Approximate values from a learned model for materials that may not exist

Within ML-r2SCAN+rVV10, tetragonal Bi7Al7ScSr7Cs3S31 in P4/nmm is found to have a CBM effective mass of 0.52 mₑ. Within ML-r²SCAN, monoclinic Ni5Ba2Ge4 in C2/m is found to have an αV/3 at room temperature of 14.3 ppm/K. Within ML-r²SCAN, amorphous Si19Sc14.8Zn8.4O36.4N21.4 (remark: a learned potential made the glass) is found to have a per-atom formation energy of -2.31 eV atom⁻¹. Within ML-r2SCAN with hybrid band edges, the GaN–a-Hf0.8Y0.2O1.9 interface (remark: a learned potential made the glass; this method failed a lab check) is found to have a conduction band offset ΔEc (positive if lower in GaN) of 1.81 eV. Within ML-r2SCAN with HSE06 band edges, O-site Cl in orthorhombic Nb2SrO4 in Pbcm (in the growth that favours it most) (remark: further charges may be stable) is found to have a midgap formation energy of 2.51 eV. Within ML-r²SCAN, tetragonal Ag4Tl3Al3Na2I6F12 in P4/mmm is found to have a bulk elastic modulus of 30.5 GPa. Within ML-r2SCAN+rVV10, rhombohedral B6P(0001) grown on orthorhombic AlInN2(010) [wurtzite (10-10)] (remark: this method failed a lab check) is found to have a work of separation of 3.40 J m⁻². PtIn2 on CdTe(110) was studied in ML-r²SCAN, where its interface energy equals 0.73 J m⁻². Within ML-r2SCAN+rVV10, orthorhombic Sr2GeSe4(010) grown on monoclinic ZrO2(110) (remark: this method failed a lab check) is found to have a work of separation of 0.91 J m⁻². The (112) surface plane of tetragonal PtIrLuSi2 in P4/nmm was studied in ML-r²SCAN, where its vacuum work function equals 4.48 eV. Within ML-r2SCAN+rVV10, trigonal GeO2(10-10) grown on cubic Au(111) (remark: this method failed a lab check) is found to have a work of separation of 1.56 J m⁻². Within ML-r²SCAN, the (110) surface plane of triclinic Al13Si2 in P-1 is found to have a γ_surf of 0.89 J m⁻². Within ML-r2SCAN+rVV10, a neutral As vacancy in Na5Ac2As3S10 in P31m (As-rich) is found to have a formation energy E_f of 2.42 eV. The (001) surface plane of tetragonal ThCrN2 in P4/nmm was studied in ML-r²SCAN, where its vacuum work function equals 2.14 eV. Ba24GeSi7O40 in I-4m2 was studied in ML-r²SCAN, where its hole effective mass mp* equals 5.0 mₑ. Within ML-r²SCAN, cubic Cu3La3Sb4 in I-43d is found to have a heat of formation of -0.93 eV atom⁻¹.